Machine-learning estimates, not calculations

When the first-neighbour pair formed by a vacant C site and P at a site normally held by C in 4H-SiC [P63mc] is calculated with estimated HSE06, the binding energy of the neutral pair is 1.81 eV. When a complex of one F atom in an interstitial position and N occupying one O site at nearest-neighbour separation in HfO2 [Pca21] is calculated with ML-estimated HSE06, the binding energy with the Fermi level at mid-gap is -0.03 eV. When the Ge_Ga-Zn_Ga pair in monoclinic Ga2O3 is calculated with estimated HSE06 (remark: shallow levels aren't counted), the ε(+1/0) referenced to the valence band edge is 0.61 eV. When Fe at a site normally held by Al in the first coordination shell of Li occupying one Al site in α-Al2O3 [R-3c] is calculated with ML-HSE06 (remark: shallow levels aren't counted), the transition level above valence band (+3/+2) is 0.08 eV. When the K interstitial next to the Sc_Si substitutional defect in alpha-quartz SiO2 is calculated with ML-estimated HSE06, the binding energy of the pair in charge state -2 is -0.11 eV. When a complex of an interstitial Fe atom and an interstitial N atom at nearest-neighbour separation in diamond cubic Si is calculated with estimated HSE06, the association energy for Fe_i(+1) + N_i(0) → Fe_i–N_i(+1) is 1.27 eV.